Within ML-r2SCAN, Cs3AgS2 (Ibam, no. 72) is found to have a static dielectric constant κ of 8.1. CdGaSiAs3 (Cc, no. 9) was studied in ML-HSEsol, where its static dielectric constant κ equals 12.9. Within ML-r²SCAN and r²SCAN+rVV10, HgCd2SeTe2 (Cmc21, no. 36) is found to have a static dielectric constant κ of 13.6. Cs3Ag3SbI3F6 (Fm-3m, no. 225) was studied in ML-r²SCAN and r²SCAN+rVV10, where its static dielectric constant κ equals 12.0.